Estimates, from a fitted model

# ML-estimated fundamental gap [electronvolts]
KSbGe: 0.67
Al0.92Ga0.08P: 2.48
AgEuPSe4: 2.01
monoclinic In2Na2SiSe6 (space group Cc, monoclinic): 2.63
Y1.94Fe0.06O3: 4.45
Li3PPd3Se7: 1.22
H0.05C0.95: 1.81
SmBr0.75I2.25: 3.03